ZnInTlSeS₃ [#1]
functional: ML-r²SCAN+rVV10 and r²SCAN
maximum longitudinal piezoelectric voltage coefficient: 87 mV m/N

mercury cadmium telluride HgCd₃Te₄ [#38]
functional: ML-r²SCAN+rVV10 and r²SCAN
maximum longitudinal piezoelectric voltage coefficient: 22 mV m/N

Ca₂TaO₃N [#36]
functional: ML-r²SCAN
maximum longitudinal piezoelectric voltage coefficient: 106 mV m/N

nickel gallium tantalum oxide Ni₂GaTaO₆ [#19]
functional: ML-r²SCAN+U and HSE06
maximum longitudinal piezoelectric voltage coefficient: 17 mV m/N

thulium cadmium aluminum oxide TmCd₂AlO₄ [#121]
functional: ML-r²SCAN
maximum longitudinal piezoelectric voltage coefficient: 66 mV m/N

cesium lanthanum manganese sulfide CsLaMnS₃ [#33]
functional: ML-r²SCAN+rVV10 and r²SCAN
maximum longitudinal piezoelectric voltage coefficient: 51 mV m/N

magnesium cadmium selenide MgCd₃Se₄ [#38]
functional: ML-r²SCAN+rVV10 and r²SCAN
maximum longitudinal piezoelectric voltage coefficient: 81 mV m/N

Tl3VO4 [I-43m]
functional: ML-r²SCAN+rVV10 and r²SCAN
maximum longitudinal piezoelectric voltage coefficient: 189 mV m/N

KCuAsO₄ [#82]
functional: ML-r²SCAN
maximum longitudinal piezoelectric voltage coefficient: 131 mV m/N

GeBPN₄ [#146]
functional: ML-r²SCAN
maximum longitudinal piezoelectric voltage coefficient: 21 mV m/N

silver cadmium aluminum oxide AgCd₂AlO₄ [#121]
functional: ML-r²SCAN
maximum longitudinal piezoelectric voltage coefficient: 117 mV m/N

NaYMgWO₆ [#4]
functional: ML-r²SCAN
maximum longitudinal piezoelectric voltage coefficient: 25 mV m/N

Zn₅TeS₄ [#160]
functional: ML-r²SCAN+rVV10 and r²SCAN
maximum longitudinal piezoelectric voltage coefficient: 17 mV m/N

lanthanum titanium oxide La₅Ti₄O₁₆ [#1]
functional: ML-r²SCAN+U and PBEsol+U
maximum longitudinal piezoelectric voltage coefficient: 61 mV m/N

BaCaZnSb2 [Cmc21]
functional: ML-r²SCAN+rVV10 and r²SCAN
maximum longitudinal piezoelectric voltage coefficient: 87 mV m/N

MnAl₂SeTe₃ [#1]
functional: ML-r²SCAN and HSE06
maximum longitudinal piezoelectric voltage coefficient: 27 mV m/N